These calculated values have been blurred a little, so none is exact

| Formula | Space group | System | Method | Remark | Result |
|---|---|---|---|---|---|
| monoclinic ZrO2 | - | nearest-neighbour configuration of an interstitial O atom and Si substituting for Zr | approximate HSE06 | the host may rearrange around Si_Zr–O_i(+2) | binding energy with the Fermi level at the host's own trapped hole's level 0.66 eV |
| 4H-SiC | P63mc | N on C's site next to a vacancy of C | approximate HSE06 | - | binding energy for E_F pinned at mid-gap -0.16 eV |
| wurtzite AlN | - | C_N substitutional defect adjacent to an empty Al lattice site | approximate HSE06 | C_N–v_Al(+5) can rearrange into a lower defect; C_N–v_Al(+5) may not be converged; C_N–v_Al can rearrange into a lower defect; C_N(+4) may not be converged; v_Al can rearrange into a lower defect | binding energy (positive if they attract) (C_N(+4) + v_Al(+1) → C_N–v_Al(+5)) 6.85 eV |
| baddeleyite-type HfO2 | - | Sr occupying one Hf site with Al occupying one Hf site as its nearest neighbour | approximate HSE06 | - | binding energy with the Fermi level at mid-gap 0.39 eV |
| β-Ga2O3 | - | H_i defect as a nearest neighbour of one Ti atom in place of a host Ga atom | approximate HSE06 | - | complex binding energy for total charge +1 0.42 eV |
| sinoite (Si2N2O) | - | one P atom in place of a host Si atom directly beside B occupying one Si site | approximate HSE06 | some electrons of B_Si–P_Si(-4) may be the host's own; B_Si–P_Si(-4) may not be converged; the host may rearrange around B_Si–P_Si(-4); some electrons of P_Si(-3) may be the host's own | pair binding energy at total charge -4 -1.18 eV |
| wurtzite BeO | - | vacancy of O next to a vacancy of O | approximate HSE06 | v_O–v_O(+4) may not be converged | equilibrium binding energy at the valence band's top -2.1 eV |
| c-Si | - | first-neighbour pair formed by an interstitial Ni atom and B occupying one Si site | approximate HSE06 | - | neutral-state association energy 0.94 eV |
| diamond-cubic Ge | Fd-3m | interstitial H directly beside one Sn atom in place of a host Ge atom | approximate HSE06 | - | association energy for Sn_Ge(0) + H_i(+1) → Sn_Ge–H_i(+1) -0.14 eV |
| wurtzite ZnO | - | F at a site normally held by O directly beside N at a site normally held by O | approximate HSE06 | - | energy lowering upon pairing, F_O(+1) + N_O(0) → F_O–N_O(+1) 0.17 eV |
| α-Al2O3 | R-3c | La-on-Al substitution with La substituting for Al as its nearest neighbour | approximate HSE06 | - | neutral binding energy 0.16 eV |
| zinc-blende GaP | - | N replacing a P atom paired with a missing Ga atom | approximate HSE06 | N_P–v_Ga can rearrange into a lower defect; v_Ga can rearrange into a lower defect | binding energy when E_F lies at the conduction band's bottom 0.53 eV |
| hexagonal GaN | - | Cd_Ga-S_N complex | approximate HSE06 | - | defect-pair binding energy for Cd_Ga(-1) + S_N(+1) → Cd_Ga–S_N(0) 0.72 eV |
| zinc-blende InP | - | N on P's site next to S on P's site | approximate HSE06 | - | complex binding energy, N_P(0) + S_P(+1) → N_P–S_P(+1) 0.12 eV |
| cubic BN | - | single C atom replacing N with substitutional Si on the B site as its nearest neighbour | approximate HSE06 | - | binding energy (positive if they attract) (C_N(0) + Si_B(+1) → C_N–Si_B(+1)) 0.15 eV |
| α-quartz SiO2 | - | Al_Si substitution paired with interstitial F | approximate HSE06 | Al_Si–F_i(0) can rearrange into a lower defect; Al_Si–F_i can rearrange into a lower defect; F_i can rearrange into a lower defect | binding energy (positive if they attract) (Al_Si(0) + F_i(0) → Al_Si–F_i(0)) 1.43 eV |
| 2H-MoS2 | P63/mmc | S vacancy beside Se substituting for S | approximate HSE06 | - | pair binding energy (Se_S(0) + v_S(0) → Se_S–v_S(0)) -0.04 eV |
| zinc-blende ZnTe | - | Cl substituting for Te next to a vacant Te site | approximate HSE06 | the host may rearrange around Cl_Te–v_Te(-1); the host may rearrange around Cl_Te(-1); v_Te can rearrange into a lower defect | binding energy (attraction positive) for Cl_Te(-1) + v_Te(0) → Cl_Te–v_Te(-1) 1.41 eV |
| SiGe, ordered as zinc blende (the real alloy is random) | - | substitutional B on the Ge sublattice next to a Sb atom occupying a Si site | approximate HSE06 | - | binding energy (positive if they attract) (Fermi level at the valence band's top) 0.17 eV |
| cubic BAs | - | Si_As-V_As pair | approximate HSE06 | Si_As–v_As(0) can rearrange into a lower defect; v_As(+1) can rearrange into a lower defect | binding energy (positive if they attract) (Si_As(-1) + v_As(+1) → Si_As–v_As(0)) 0.36 eV |
| crystalline InGaZnO4, with Ga and Zn ordered in rows | - | extra O atom between lattice sites immediately neighbouring the H_i defect | approximate HSE06 | - | binding energy evaluated at the valence band's top -0.2 eV |
| rutile GeO2 | - | antimony atom occupying a germanium site beside gallium on the germanium site | approximate HSE06 | - | neutral complex dissociation energy 3.88 eV |
| Hf0.5Zr0.5O2 in hafnia's polar orthorhombic form, with Hf and Zr in alternate (001) planes | - | tungsten on the hafnium site paired with yttrium in place of one zirconium atom | approximate HSE06 | some electrons of W_Hf–Y_Zr(-4) may be the host's own; some electrons of W_Hf(-3) may be the host's own | binding energy (positive if they attract) (W_Hf(-3) + Y_Zr(-1) → W_Hf–Y_Zr(-4)) -0.31 eV |
| cubic diamond (C) | - | boron substituting for carbon next to tin substituting for carbon | approximate HSE06 | - | binding energy of the complex formed via B_C(-1) + Sn_C(0) → B_C–Sn_C(-1) -1.04 eV |